Machine-learning estimates, not calculations

{"compound": "HfSiO4", "space_group": "I41/amd", "system": "vanadium migration by the interstitial mechanism, zircon-type, charge +5", "method": "ML-estimated r2SCAN", "migration barrier [eV]": 1.12}